Compound	Symmetry	Functional	Result
Ba2InPt4Ga3	P-4m2	ML-r²SCAN	reflectance (550 nm) 60 %
Th5Ni3SbAs3N5	P-3m1	ML-r²SCAN	Debye temperature 315 K